Values estimated by a neural network for materials that may not exist.

Calculations on Be_B in B2BaO6Ti (R-3, No. 148) (in the growth limit that most favours this defect) with ML-r2SCAN with HSE06 band edges (remark: further charges may be stable) yield an E_form (E_F at midgap) of 1.02 eV. Calculations on the (101) surface of LaB2N14 (Cmmm) with ML-r2SCAN meta-GGA yield a workfunction of 4.60 eV. Calculations on Ca9Ge3Ni8Pt16 (Cmmm, No. 65) with ML-r2SCAN meta-GGA yield a plasma energy of 2.62 eV. With ML-r2SCAN+rVV10, we obtain for a (021)-oriented CsFe4Te4 surface (Pmmm, No. 47) a surface energy per unit area of 0.33 J/m².